zincblende MgS, P-on-S substitution (P_S)
functional: ML-HSE06
remark: further charges may be stable
E(0/+1) - E_VBM: 1.27 eV

cesium zinc lead germanide (Cs4Zn2PbGe) (Amm2, no. 38), temperature: 300
functional: ML-r2SCAN
r2SCAN-BTE orientationally averaged lattice thermal conductivity at 300 K in the isotopically pure limit: 0.39 W m⁻¹ K⁻¹

a-Ga9Ge9S44Te38
functional: ML-HSE06
remark: a learned potential made the glass
estimated Eg excluding tail states: 1.59 eV

cesium zirconium titanium antimonide (CsZr3Ti8Sb3) (I-42d, no. 122)
functional: ML-r2SCAN
bulk modulus K: 71 GPa

Sr2Zn3HgAs7 (Pc)
functional: ML-r2SCAN+rVV10
electron effective mass m*: 0.39 m₀

ZnGe2S2 (R-3, no. 148)
functional: ML-r2SCAN+rVV10
bulk modulus K: 56 GPa

Zn2SiO4 (I-42d), Al on Zn's site
functional: ML-r2SCAN with HSE06 band edges
remark: further charges may be stable
E(0/+1) - E_VBM: 4.74 eV

Re3TcB6O20 (P-1, no. 2)
functional: ML-r2SCAN
estimated VBM–CBM gap: 0.12 eV

La2RhNiSi4 (Amm2)
functional: ML-r2SCAN
plasma frequency: 3.97 eV

MgRe3(SO4)6 (R3, no. 146)
functional: ML-HSE06
estimated VBM–CBM gap: 1.48 eV

indium sulfide (InS2) (C2/m, no. 12), neutral S vacancy (V_S), at the S-rich extreme
functional: ML-r2SCAN+rVV10
ΔEf: 0.67 eV

rubidium lithium niobium sulfide (Rb3Li21Nb8S32) (P2_1, no. 4)
functional: ML-r2SCAN+rVV10
E_form: -1.39 eV/atom